| Compound | Space group | System | Method | Heat capacity weighted anharmonic linewidth percent of frequency |
|---|---|---|---|---|
| CuSiO3 | Pmc2_1, orthorhombic | T/K = 300 | ML-r2SCAN+U | 1.6 |